Machine-learning estimates, not calculations

Q: What does ML-r²SCAN give for diffusion of O-site C via O vacancies in monoclinic HfO2 (P2_1/c, monoclinic) (q=-2)?
A: The migration barrier is 3.25 eV.

Q: What does ML-estimated HSE06 give for diffusion of Al-site Li via Al vacancies in corundum Al2O3 (R-3c, rhombohedral) (q=-5)?
A: The migration barrier is 2.16 eV.

Q: What does surrogate r²SCAN give for Be migration by the vacancy mechanism in ZrO2 (P21/c) (monoclinic, on Zr's site, paired with a vacancy of Zr, charge -6)?
A: The migration barrier is 1.81 eV.

Q: What does ML-predicted HSE06 give for diffusion of N-site Cl via N vacancies in orthorhombic Si2N2O (Cmc2_1, orthorhombic) (q=+3)?
A: The migration barrier is 4.76 eV.

Task: estimate the ML-estimated r²SCAN result for Fe_i diffusion in rutile SnO2 (P4_2/mnm, tetragonal) (q=+3).
Answer: migration barrier 0.53 eV

Q: What does ML-r²SCAN give for Co_i diffusion in wurtzite ZnO (P6_3mc, hexagonal) (q=+3)?
A: The migration barrier is 1.21 eV.

Task: estimate the surrogate r²SCAN result for diffusion of C-site Au via C vacancies in diamond-cubic C (Fd-3m, cubic) (q=-1).
Answer: migration barrier 9.74 eV

Q: What does ML-r²SCAN give for Cr migration by the interstitial mechanism in SiC (F-43m) (3C, charge 0)?
A: The migration barrier is 2.49 eV.

Q: What does ML-predicted HSE06 give for W migration by the interstitial mechanism in Sc2O3 (Ia-3) (bixbyite, charge +6)?
A: The migration barrier is 2.48 eV.